* Zr(0001)/Ta<sub>2</sub>B(101) (CuAl2 structure) interface: ML-r2SCAN+rVV10 (remark: this method failed a lab check) separation work 4.34 J/m²
* high-temperature monoclinic bismuth phosphate, Pb<sub>Bi</sub>, in the growth that favours it most: ML-r2SCAN with HSE06 band edges (remark: further charges may be stable) E<sub>form</sub> (E<sub>F</sub> at midgap) -0.04 eV
* SrSeO<sub>4</sub> (strontium selenate) [No. 1]: ML-r²SCAN ε(0) 8.1
* GaCr<sub>2</sub>Mo [No. 216]: ML-r²SCAN estimated energy band gap 0.00 eV
* NiTe4(AsO4)6 [R-3]: ML-r2SCAN+U and HSE06 high-frequency dielectric constant 4.08
* (100)-oriented SrAs<sub>2</sub>O<sub>6</sub> surface [No. 15], from the bulk band edges: ML-HSE ionization potential (IP) 8.58 eV
* CaCu<sub>3</sub>Y<sub>2</sub>Ta<sub>2</sub>O<sub>12</sub> [No. 201]: ML-r²SCAN (remark: without LO-TO splitting) maximum zone-center phonon frequency (no LO-TO splitting) 795 cm^-1
* Ti8MnSn2Pd3Au3 [P4/mmm]: ML-r²SCAN ω<sub>p</sub> 3.42 eV
* ScZrTiB6 [P-6m2], (0001) surface: ML-r²SCAN γ<sub>surf</sub> 3.48 J/m²
* InGaP (In content 31.25%)/AlGaAs (Al content 62.5%) heterojunction, strained to GaAs (001): ML-HSE06 + spin-orbit coupling (remark: this method failed a lab check) E<sub>c</sub>(Al<sub>0.625</sub>Ga<sub>0.375</sub>As) - E<sub>c</sub>(In<sub>0.3125</sub>Ga<sub>0.6875</sub>P) 0.06 eV
* K<sub>3</sub>LaAlMnO<sub>8</sub> [No. 7], temperature: 300: ML-r²SCAN average LTC at 300 K excluding isotope scattering, from r2SCAN Boltzmann transport calculations 0.89 W m⁻¹ K⁻¹
* C3H3O3N3 [C2/c]: ML-r2SCAN+rVV10 ΔH<sub>f</sub> -0.46 eV atom⁻¹
* TiGeTe<sub>6</sub> [No. 12], N<sub>Te</sub>: ML-HSE (remark: further charges may be stable) acceptor level (0/-) above E<sub>v</sub> 0.00 eV
* (123)-oriented LiSn<sub>24</sub>Sb<sub>6</sub>I<sub>29</sub> surface [No. 1]: ML-r²SCAN γ<sub>surf</sub> 0.08 J/m²
* melt-quenched amorphous zinc indium germanium oxide (In/(Zn+In+Ge) = 0.4, Ge/(Zn+In+Ge) = 0.13): ML-r2SCAN+rVV10 (remark: a learned potential made the glass) Young's modulus of elasticity 97 GPa
* La<sub>7</sub>GdTi<sub>4</sub>Au<sub>8</sub>O<sub>16</sub> [No. 174]: ML-r²SCAN ΔH<sub>f</sub> -2.67 eV atom⁻¹